To the reader: each result here is what a machine-learned model estimates the named functional would give, not a calculation or measurement. Some random noise has been added.

Q: What is the ML-estimated r2SCAN work of separation after relaxation for an interface holding an amount of P equivalent to 3/4 ML between Au(111) and V-terminated SrVO₃(001) (remark: not checked against measurements)? A: about 0.4 J/m^2.
At the ML-estimated HSE06 level, the binding energy (positive if they attract) (between neutral defects) for the vacancy-Zr pair (V_P–Zr_i) in zinc-blende InP (F-43m, No. 216) is 1.8 eV.
For an interstitial Ni atom at the junction of Pt₂Si (ThH2 type) and SiGe(110) (remark: an idealized interface), the segregation energy expected from ML-estimated r2SCAN is about -1.75 eV.
Turning to N at a site normally held by Si at the interface of Si(001) with an overlayer of Y (remark: an idealized interface), the ML-estimated r2SCAN segregation energy (energy change on moving the dopant from inside the semiconductor to its most stable interface site) amounts to about -3.84 eV.
At the ML-estimated r2SCAN+rVV10 level, the relaxed adhesion energy (work per area to split the interface, minimized over which surface keeps the impurity) for Mg(0001) on NbC(001) with 13.6 atoms of Mn per square nanometre trapped beneath the film (remark: this method has passed no lab check, and failed one on pairs that react) is 3.0 J/m^2.
Q: What is the ML-estimated r2SCAN+rVV10 separation energy per unit area (after relaxation, impurity kept on the side that minimizes the energy) for RuAl(110) deposited over S at 3/4 monolayer coverage on W₂C(101) (remark: this method has passed no lab check, and failed one on pairs that react)? A: 2.3 J/m^2.
If you need the interfacial work of separation (both surfaces relaxed, impurity retained by the one that binds it more strongly) for an interface holding B at a dose of 1.2e15 cm^-2 between Cr(110) and α-cristobalite-type SiO₂(111) (remark: this method failed a lab check: a work of adhesion's change between two substrates), ML-estimated r2SCAN+rVV10 gives about 0.6 J/m^2.
In the ML-estimated HSE06 description of the Al-Zr pair (Al_Ge–Zr_Si) in zincblende Si0.5Ge0.5 (F-43m, No. 216, atomically ordered alloy), the binding energy Eb for neutral pair from neutral constituents (energy released on pairing) is 0.2 eV.
Within ML-estimated HSE06, the binding energy (positive if they attract) (between neutral defects) for B on C's site next to Zr on C's site in C (Fd-3m) comes to about 2.2 eV.
Method: ML-estimated HSE06; property: association energy (positive means attraction) for neutral pair from neutral constituents; structure: a complex of a carbon atom occupying an oxygen lattice site and a boron interstitial in A-lanthanum oxide; value: 6.1 eV.
For the interface segregation energy for B occupying one Si site at the buried interface of Ni₃Ge (Cu3Au type)-covered Si(001) (remark: an idealized interface), the ML-estimated r2SCAN value is -0.96 eV.
For reference, the ML-estimated HSE06 trapping energy (energy released when the neutral cluster binds one more neutral interstitial) for an extra Na atom between lattice sites held at a vacancy whose nearest neighbours include four Bi in Si-I is about 0.8 eV.
The ML-estimated r2SCAN value of the relaxed work of separation for the Sb(0001)/CoSi(001) interface with 8.4e14 N atoms per square centimetre (remark: not checked against measurements) is 0.2 J/m^2.
We report the ML-estimated r2SCAN film-substrate work of separation (including relaxation, with the impurity remaining on the surface where it is more stable) for Ag(111)/IrO₂(100) with B at 1/3 monolayer coverage between film and substrate (remark: not checked against measurements) as 0.3 J/m^2.
The ML-estimated HSE06 functional places the pair dissociation energy (energy needed to split the neutral pair into isolated neutral defects) for one Sc atom adsorbed on the sheet directly beside a single C atom replacing Mo in single-layer MoTe₂ at 4.1 eV.
Property: interface segregation energy; system: B on the Si sublattice at the interface that Si(001) forms with Hf₅Ga₃ (relaxed from COD 1523286) (remark: an idealized interface); ML-estimated r2SCAN value: about -2.5 eV.
